Estimates for ideal, clean interfaces

With estimated r2SCAN+rVV10, we obtain for hexagonal CuS(0001)/cubic C(111) (remark: this method failed a lab check: work of separation) a separation work of 2.66 J/m².
Calculations on hexagonal Pt2Ge(10-10)/B27-TiB(210) with estimated r2SCAN+rVV10 yield a separation work of 4.27 J/m².
With estimated r2SCAN+rVV10, we obtain for Fm-3m Rb2SnCl6(110) on Pca21 ZrO2(110) a separation work of 0.43 J/m².
Calculations on cubic ZrC(100)/β′-TaRu(111) with estimated r2SCAN+rVV10 yield a separation work of 3.29 J/m².